The numbers that follow are not calculations or measurements: all are machine-learned estimates of what the specified method would give. Some random noise has been added.

Density functional theory with ML-r2SCAN+rVV10 puts the relaxed separation work for RuAl(110) on rock salt-type VC(110) with 8.3e14 atoms/cm² of O trapped beneath the film (remark: this method has passed no lab check, and failed one on pairs that react) at 2.3 J/m2.
Method: ML-r2SCAN+rVV10; property: relaxed work of separation (impurity left on the energetically preferred surface); structure: the TiN(001)/molybdenum disilicide-type WSi2(001) interface with a sheet density of 2.4e14 N atoms per cm² (remark: this method has passed no lab check, and failed one on pairs that react); value: 2.2 J/m2.
The ML-HSE06 value of the neutral-state binding energy for the first-neighbour pair formed by the Ru interstitial and Fe at an interstitial site in Y2O3 (Ia-3) is about 0.52 eV.
The ML-HSE06 value of the neutral-pair binding energy (positive when the pair is more stable than its separate neutral parts) for the 1NN complex of Sc substituting for Mo with a single B adatom in monolayer MoSe2 is 2.21 eV.
